Machine-learning estimates, not calculations

## monoclinic Ga2O3, Ge_Ga-Cu_i complex
ML-predicted HSE06 results
binding energy of the +3 complex: -0.79 eV